Surrogate-model predictions for possibly hypothetical materials

Task: estimate the ML-r2SCAN+rVV10 result for Rb<sub>2</sub>AgF<sub>5</sub> [I4mm].
Answer: ΔH<sub>f</sub> -2.18 eV per atom

Q: What does ML-DFT (r2SCAN) give for SrPd2Pt [R-3m]?
A: The ΔH<sub>f</sub> is -0.60 eV per atom.

Task: estimate the ML-r2SCAN+rVV10 result for La<sub>4</sub>Bi<sub>2</sub>W<sub>3</sub>Se<sub>9</sub>S<sub>9</sub> [Pnma].
Answer: ΔH<sub>f</sub> -1.19 eV per atom

Q: What does ML-DFT (r2SCAN) give for LaCaMgRh [F-43m]?
A: The ΔH<sub>f</sub> is -0.35 eV per atom.

Q: What does ML-hybrid DFT (HSE06) give for Ba2Sr4Mo3O15 [P21]?
A: The ΔH<sub>f</sub> is -2.60 eV per atom.

Task: estimate the ML-DFT (r2SCAN) result for GaLa2P2N [P3m1].
Answer: ΔH<sub>f</sub> -1.32 eV per atom

Q: What does ML-DFT (r2SCAN) give for Ta<sub>6</sub>NbPdS [P4/nmm]?
A: The ΔH<sub>f</sub> is -0.33 eV per atom.

Task: estimate the ML-r2SCAN+U result for RbSmMn<sub>4</sub>O<sub>4</sub>F<sub>22</sub> [C2/c].
Answer: ΔH<sub>f</sub> -2.37 eV per atom

Task: estimate the ML-r2SCAN+rVV10 result for BiNpTe<sub>4</sub> [P2/m].
Answer: ΔH<sub>f</sub> -0.62 eV per atom

Task: estimate the ML-DFT (r2SCAN) result for CrSi<sub>9</sub>Bi<sub>3</sub>Mo<sub>5</sub>Rh<sub>12</sub> [P1].
Answer: ΔH<sub>f</sub> -0.48 eV per atom

Task: estimate the ML-DFT (r2SCAN) result for V<sub>7</sub>Ge [Im-3m].
Answer: ΔH<sub>f</sub> -0.16 eV per atom

Q: What does ML-DFT (r2SCAN) give for Y5Pd2Zn [I4/mcm]?
A: The ΔH<sub>f</sub> is -0.55 eV per atom.

Q: What does ML-DFT (r2SCAN) give for Mg<sub>8</sub>PtCu<sub>2</sub> [C2/m]?
A: The ΔH<sub>f</sub> is -0.22 eV per atom.

Q: What does ML-r2SCAN+rVV10 give for YTiO<sub>3</sub>F [C2/m]?
A: The ΔH<sub>f</sub> is -3.77 eV per atom.

Task: estimate the ML-r2SCAN+U result for BeCoAlO4 [Pnma].
Answer: ΔH<sub>f</sub> -2.56 eV per atom

Q: What does ML-DFT (r2SCAN) give for Sc<sub>2</sub>IF<sub>5</sub> [P4/mbm]?
A: The ΔH<sub>f</sub> is -3.73 eV per atom.